Formula & Space group & Theory & Remark & top zone-centre optical mode [1/cm] \\
\hline
GeH4 & P212121, no. 19 & ML-r2SCAN+rVV10 & without LO-TO splitting & 2277 \\
calcium zinc oxide (CaZn3O4) & Pm-3n, no. 223 & ML-r2SCAN+U & without LO-TO splitting & 565 \\
magnesium cobalt oxide (Mg2Co3O8) & P-1, no. 2 & ML-r2SCAN+U & without LO-TO splitting & 707 \\
SrTlAsO4 & P212121, no. 19 & ML-r²SCAN & without LO-TO splitting & 829 \\
CdSiAg5AsSeS7 & C2/c, no. 15 & ML-r2SCAN+rVV10 & without LO-TO splitting & 519 \\
In3AgAs2Te2 & P-4m2, no. 115 & ML-r2SCAN+rVV10 & without LO-TO splitting & 212 \\
KRbMg2AlBO6 & Pmm2 & ML-r²SCAN & without LO-TO splitting & 1143 \\
Ti12AlP3Pd2 & P63/mmc, no. 194 & ML-r²SCAN & without LO-TO splitting & 425 \\
Ta2SbSe2 & P21/m, no. 11 & ML-r2SCAN+rVV10 & without LO-TO splitting & 256 \\
titanium iridium boride (Ti2IrB3) & P-3m1, no. 164 & ML-r²SCAN & without LO-TO splitting & 779 \\
Ti3Co9SiGe3O36 & I4/mmm & ML-r2SCAN+U & without LO-TO splitting & 895 \\
NbSr2O3N & Cmc21, no. 36 & ML-r²SCAN & without LO-TO splitting & 915 \\
Ba3Er2Cu2PdO10 & C2/m & ML-r²SCAN & without LO-TO splitting & 627 \\
Ga2Fe2SbP3 & C2, no. 5 & ML-r2SCAN+rVV10 & without LO-TO splitting & 392 \\
Li2Ge3As2S10 & P-1, no. 2 & ML-HSE06 & without LO-TO splitting & 469 \\
iron hafnium zirconium oxide (FeHf7Zr8O32) & I-42m, no. 121 & ML-r²SCAN & without LO-TO splitting & 741 \\
manganese tin selenide (MnSnSe3) & P21/m, no. 11 & ML-r2SCAN+rVV10 & without LO-TO splitting & 233 \\
lead zirconium tin oxide (Pb5ZrSn4O15) & Cmm2, no. 35 & ML-r²SCAN & without LO-TO splitting & 752 \\
calcium indium rhodium oxide (Ca3InRhO6) & R-3c, no. 167 & ML-r²SCAN & without LO-TO splitting & 632 \\
BeSiAs2 & I-42d & ML-r2SCANh & without LO-TO splitting & 552 \\
Mo2Nb3Dy3Ba6O20 & Cm, no. 8 & ML-PBEsol+U & without LO-TO splitting & 783 \\
lithium niobium sulfide (LiNbS2) & P63/mmc, no. 194 & ML-r2SCAN+rVV10 & without LO-TO splitting & 461 \\
GdCu3O6H6Cl3 & P-3m1, no. 164 & ML-r²SCAN & without LO-TO splitting & 3601 \\
magnesium zinc tungsten nitride (Mg2ZnWN4) & I-42m, no. 121 & ML-r²SCAN & without LO-TO splitting & 873 \\
YCa3SbTe3Se3 & Cmc21, no. 36 & ML-r2SCAN+rVV10 & without LO-TO splitting & 228 \\
MgYGaO4 & Pnma & ML-r²SCAN & without LO-TO splitting & 734 \\
Al3MgAs3Te & Pmn21, no. 31 & ML-HSEsol & without LO-TO splitting & 388 \\
Ca3P2O8 & C2/m, no. 12 & ML-HSE06 & without LO-TO splitting & 1106 \\
CdNH3F2 & Imm2, no. 44 & ML-r²SCAN & without LO-TO splitting & 3472 \\
Sr2AsPF10 & Pbcm & ML-r²SCAN & without LO-TO splitting & 826 \\
calcium aluminum phosphide (CaAl2P2) & P31m, no. 157 & ML-HSE06 & without LO-TO splitting & 438 \\
CH3KO4S & P21/c, no. 14 & ML-r²SCAN & without LO-TO splitting & 3238 \\